These calculated values have been blurred a little, so none is exact

InGaZnO4 [P2/m], Al on Ga's site next to Zn on Ga's site, an ordered alloy by approximate HSE06 → binding energy in the neutral charge state -0.29 eV
CuAu-I ordered InGaAs2, substitutional Si on the In site directly beside a vacancy on the In sublattice, an ordered alloy by approximate HSE06 (remark: v_In can rearrange into a lower defect) → reaction energy gain for Si_In(+1) + v_In(-1) → Si_In–v_In(0) 0.46 eV
Si [Fd-3m], Zr interstitial, q = +1, diamond-cubic, unpaired electrons: 3 by approximate r2SCAN (remark: If the spin changes on the way, to 1 unpaired electrons, the barrier in r2SCAN could be as low as 2.15 eV; If the spin changes on the way, to 1 unpaired electrons, the barrier in HSE06 could be as low as 2.20 eV) → kinetic barrier to long-range diffusion (in all three dimensions) 2.93 eV
rhombohedral LaAlO3, mobile interstitial He, q = 0 by approximate HSE06 → migration enthalpy (in all three dimensions) 1.17 eV
quartz-type GeO2, Y substituting for Ge paired with Y substituting for Ge by approximate HSE06 (remark: Y_Ge can rearrange into a lower defect) → fixed-charge binding energy (q = 0) 2.99 eV
Y3Al5O12, Zr in interstitial configuration [+2], garnet by approximate HSE06 (remark: At the highest saddle the closed shell isn't the lowest electronic state; If the spin changes on the way, to 2 unpaired electrons, the barrier in r2SCAN could be as low as 1.94 eV; If the spin changes on the way, to 2 unpaired electrons, the barrier in HSE06 could be as low as 2.12 eV) → rate-limiting migration barrier (in all three dimensions) 1.99 eV
MgO [Fm-3m], F_O-Ga_Mg pair by approximate HSE06 → binding energy evaluated at the conduction band's bottom 1.36 eV
4H-SiC, single O interstitial and one Ti atom in place of a host Si atom on neighbouring sites by approximate HSE06 → +1/0 thermodynamic level below the CBM 3.29 eV